Properties predicted by machine learning (not first-principles results):

BaCo₂ (#12); ML-DFT (r2SCAN); e⁻ polaron binding energy: 37 meV
Sr₂NBr (strontium nitride bromide) (#166); ML-r²SCAN+rVV10 and r²SCAN; e⁻ polaron binding energy: 83 meV
C₇H₈N₂O₃S (#2); ML-r²SCAN+rVV10 and r²SCAN; e⁻ polaron binding energy: 156 meV
SnTa₂O₆ (#5); ML-DFT (r2SCAN); e⁻ polaron binding energy: 268 meV
Sr₂MgSbAs (#36); ML-r²SCAN+rVV10 and r²SCAN; e⁻ polaron binding energy: 20 meV
Ca₂Sn₃O₈ (#186); ML-DFT (r2SCAN); e⁻ polaron binding energy: 106 meV
SrGa₂Se₄ (strontium selenogallate) (#70); ML-DFT (r2SCAN); e⁻ polaron binding energy: 28 meV
K2Pd(SeO4)2 (P-1); ML-DFT (r2SCAN); e⁻ polaron binding energy: 260 meV
SiGeIr2Au2S2 (P-3m1); ML-DFT (r2SCAN); e⁻ polaron binding energy: 10 meV
NaMgSiO3(OH) (P212121); ML-DFT (r2SCAN); e⁻ polaron binding energy: 190 meV
Sr₂ZnSi₂O₇ (strontium zinc silicate) (#113); ML-DFT (r2SCAN); e⁻ polaron binding energy: 142 meV
HfPbO₄ (#65); ML-DFT (r2SCAN); e⁻ polaron binding energy: 82 meV
PbTiO₄ (#109); ML-DFT (r2SCAN); e⁻ polaron binding energy: 100 meV
Ba₂TiPtO₆ (#225); ML-DFT (r2SCAN); e⁻ polaron binding energy: 92 meV
CaZnGe₂O₆ (#9); ML-DFT (r2SCAN); e⁻ polaron binding energy: 112 meV
Ba₄Sr₂Ru₃O₁₂ (#2); ML-DFT (r2SCAN); e⁻ polaron binding energy: 164 meV